{"compound": "yttrium tantalate", "space_group": "C2/m, no. 12", "system": "Br dopant on an O site", "method": "ML-r²SCAN with HSE06 band edges", "remark": "further charges may be stable", "(1+/0) thermodynamic transition level above the valence band edge [eV]": 4.55}
{"compound": "Ge0.1875Si0.8125/Ge0.375Si0.625, (110) orientation, at the in-plane lattice constant of Ge", "method": "ML-HSE06 + SOC", "remark": "this method failed a lab check", "band offset VBM(Si0.8125Ge0.1875) − VBM(Si0.625Ge0.375) [eV]": -0.09}
{"compound": "amorphous W55Al28B9Si8", "method": "ML-r2SCAN", "remark": "a learned potential made the glass; the modulus is about 15% above a fully relaxed glass's", "Young's modulus E [GPa]": 204}
{"compound": "Ag2HfSe3(40-1) surface", "space_group": "C2/m, no. 12", "system": "from the bulk band edges", "method": "ML-r²SCAN+rVV10", "ionization potential (IP) [eV]": 5.60}
{"compound": "non-crystalline WTaOxNy (W:Ta = 70:30, O:N = 88:12)", "method": "ML-r²SCAN+rVV10", "remark": "a learned potential made the glass", "Young's modulus E [GPa]": 60}
{"compound": "film of TaV2 on AlGaAs2(110)", "method": "ML-r2SCAN", "interfacial energy [J/m²]": 0.50}
{"compound": "single-layer SnS contacted by Nb(110)", "method": "ML-r²SCAN+rVV10 with HSE06 band edges", "remark": "this method failed a lab check", "barrier height ΦBn [eV]": 0.94}
{"compound": "lithiophosphate-type Li3PO4(110)–Al(111) interface", "method": "ML-r²SCAN+rVV10 with HSE06 band edges", "barrier height ΦBn [eV]": 3.84}
{"compound": "ZnHfN2", "space_group": "Pna21, no. 33", "method": "ML-r²SCAN+rVV10", "compression modulus [GPa]": 160}
{"compound": "NaSb0.75Ta0.25O3/BaTi0.5Sn0.5O3, (001) orientation, at the in-plane lattice constant of K0.5Ag0.5NbO3", "method": "an ML model of a dielectric-dependent hybrid + SOC", "remark": "this method failed a lab check", "band offset CBM(BaSn0.5Ti0.5O3) − CBM(NaTa0.25Sb0.75O3) [eV]": 1.60}
{"compound": "amorphous Ti68Ba32 oxide", "method": "ML-r2SCAN", "remark": "a learned potential made the glass", "static relative permittivity": 20.0}
{"compound": "GaVO4", "space_group": "Cmcm", "system": "I on O's site", "method": "ML-HSE06", "remark": "further charges may be stable", "(1+/0) thermodynamic transition level above the valence band edge [eV]": 2.95}
{"compound": "Sr3GaN3(0001) [P63/m]/Si3N4(10-10) [P63/m] interface", "method": "ML-r²SCAN+rVV10 with HSE06 band edges", "band offset VBM(Sr3GaN3) − VBM(Si3N4) [eV]": 0.44}
{"compound": "La(CN2)F", "space_group": "Cmcm, no. 63", "method": "ML-r2SCAN", "ion-clamped dielectric constant": 4.04}
{"compound": "LiSn10Rh3", "space_group": "P4/nmm", "method": "ML-r2SCAN", "modulus of elasticity in shear [GPa]": 30.0}
{"compound": "non-crystalline C-Si (50 at.% Si, balance C, ρ = 2.610 g/cm³)", "method": "ML-r²SCAN+rVV10", "remark": "a learned potential made the glass", "Young's modulus E [GPa]": 250}